Formula, Space group, Theory, Result
hexagonal TiH2I3, P63/mmc, ML-r²SCAN+U+rVV10, hole effective mass m_p* 2.28 m0
Li2S, Pbcm, ML-r²SCAN+rVV10, hole effective mass m_p* 1.11 m0
orthorhombic AlLiSiO4, Pnma, "ML-r²SCAN+rVV10, averaged at 300 K", direction-averaged hole mass 2.91 m0
monoclinic PbK2TeO6, P21/c, ML-r2SCAN meta-GGA, hole effective mass m_p* 3.4 m0
Ag2MgF5, Cc, ML-r2SCAN meta-GGA, hole effective mass m_p* 12.4 m0
orthorhombic MgSi8As7P8Ru8, Pnma, ML-r2SCAN meta-GGA, hole effective mass m_p* 1.10 m0
monoclinic AgCuK4As2, C2/m, ML-r²SCAN+rVV10, hole effective mass m_p* 2.90 m0
orthorhombic C7H5Cl6OSb, Pnnn, ML-r2SCAN meta-GGA, hole effective mass m_p* 6.2 m0